monoclinic Ag1 As2 Mg2 Pt1 in P21/m, #11, (001) surface plane / ML-RPBE / DFT (RPBE) adsorption energy for H*: 0.01 eV
Tm2Pr3Ge4 in Pnma, (010) surface / ML-RPBE / DFT (RPBE) adsorption energy for N*: -1.12 eV
hexagonal C3 Hf4 Tl1 in P63/mmc, #194, (0001) surface plane / ML-RPBE / ΔE_ads(OOH) at the RPBE level: 1.56 eV
orthorhombic Ga5 Ge2 in Aea2, #41, (100) surface plane / ML-RPBE / DFT (RPBE) adsorption energy for N*: 0.79 eV
GeO2 in Pm, (10-1) surface / an ML model of the study of adsorption in HSE06 (starting from r2SCAN+rVV10's structures) / HSE06 adsorption energy of S: 1.04 eV
hexagonal B2 Os1 Ru1 in P-6m2, #187, (10-11) surface plane / ML-RPBE / DFT (RPBE) adsorption energy for N*: -0.60 eV
rhombohedral Hg1 S2 Se2 W2 in R-3m, #166, (10-11) surface plane / ML-RPBE / DFT (RPBE) adsorption energy for H*: 0.02 eV
orthorhombic Ag3 La2 Rb1 Se3 in Pnma, #62, (001) surface plane / an ML model of the study of adsorption in HSE06 (starting from r2SCAN's structures) / HSE06 adsorption energy of H: 0.00 eV